Machine-learning estimates, not calculations

1. Cmcm Y3Ge4(001) on Fm-3m MgO(100): ML-predicted r2SCAN+rVV10 (remark: this method failed a lab check: work of separation) W_sep 0.67 J m⁻²
2. P63/mmc Pt2B(0001) on I4/mmm NbPd3(001): ML-predicted r2SCAN+rVV10 W_sep 4.57 J m⁻²
3. I4/m Nb4N5(100) on P-62m CaAgAs(10-10): ML-predicted r2SCAN+rVV10 (remark: this method failed a lab check: work of separation) W_sep 2.18 J m⁻²
4. orthorhombic Fe3C(110)/β-Li3Sb(111) junction: ML-predicted r2SCAN+rVV10 (remark: this method failed a lab check: work of separation) W_sep 1.54 J m⁻²